Estimates from a network trained on simulations.

AuPb2/InAlAs2 (001) stack | ML-r2SCAN with HSE06 band edges (remark: this method failed a lab check) | n-type Schottky barrier 0.75 eV
YAg/Si (100) stack | ML-r2SCAN with HSE06 band edges (remark: this method failed a lab check) | n-type Schottky barrier 0.07 eV
TaB/Si (111) stack, with interfacial Ca | ML-r2SCAN with HSE06 band edges (remark: this method failed a lab check) | n-type Schottky barrier 0.41 eV
Ni3Sb/Cd2SeTe (110) stack | ML-r2SCAN with HSE06 band edges (remark: this method failed a lab check) | n-type Schottky barrier -0.04 eV